- MnBiF₆ (P-1): ML-r2SCAN+U (remark: without LO-TO splitting) highest phonon wavenumber at q = 0 (without LO–TO splitting) 570 cm-1
- VAgCs₂O₄ (Cmc2₁): ML-r²SCAN (remark: without LO-TO splitting) highest phonon wavenumber at q = 0 (without LO–TO splitting) 858 cm-1
- Na2MgMoO4 (Pmn21): ML-r2SCAN+U (remark: without LO-TO splitting) highest phonon wavenumber at q = 0 (without LO–TO splitting) 736 cm-1
- Mg3Mo2O9 (P21/m): ML-r²SCAN (remark: without LO-TO splitting) highest phonon wavenumber at q = 0 (without LO–TO splitting) 1012 cm-1
- mercury(II) chloride (HgCl₂) (Pa-3): ML-PBE0 (remark: without LO-TO splitting) highest phonon wavenumber at q = 0 (without LO–TO splitting) 253 cm-1
- Cs2KSbF6 (Fm-3m): ML-r²SCAN (remark: without LO-TO splitting) highest phonon wavenumber at q = 0 (without LO–TO splitting) 463 cm-1
- Te₃W₄Se₂O₃ (Cmme): ML-r2SCAN+rVV10 (remark: without LO-TO splitting) highest phonon wavenumber at q = 0 (without LO–TO splitting) 636 cm-1
- MoWGaO₆ (Pc): ML-r2SCAN+U (remark: without LO-TO splitting) highest phonon wavenumber at q = 0 (without LO–TO splitting) 835 cm-1
- Rb₂Sb₂S₆ (Immm): ML-r2SCAN+rVV10 (remark: without LO-TO splitting) highest phonon wavenumber at q = 0 (without LO–TO splitting) 417 cm-1
- BaCa₅Ta₂O₁₆As₂ (P-1): ML-r²SCAN (remark: without LO-TO splitting) highest phonon wavenumber at q = 0 (without LO–TO splitting) 908 cm-1
- RuCeO₄ (P2₁/c): ML-r2SCAN+U (remark: without LO-TO splitting) highest phonon wavenumber at q = 0 (without LO–TO splitting) 686 cm-1
- LiCs₂PS₄ (Fddd): ML-r2SCAN+rVV10 (remark: without LO-TO splitting) highest phonon wavenumber at q = 0 (without LO–TO splitting) 576 cm-1
- BiMoBr₃ (Pnma): ML-r2SCAN+U+rVV10 (remark: without LO-TO splitting) highest phonon wavenumber at q = 0 (without LO–TO splitting) 231 cm-1
- Ag2MgMn2O6 (R-3): ML-r2SCAN+U (remark: without LO-TO splitting) highest phonon wavenumber at q = 0 (without LO–TO splitting) 651 cm-1
- VHf₂InO₈ (Immm): ML-PBE0 (remark: without LO-TO splitting) highest phonon wavenumber at q = 0 (without LO–TO splitting) 827 cm-1
- Au₈In₁₆YLa₇ (Imm2): ML-r²SCAN (remark: without LO-TO splitting) highest phonon wavenumber at q = 0 (without LO–TO splitting) 171 cm-1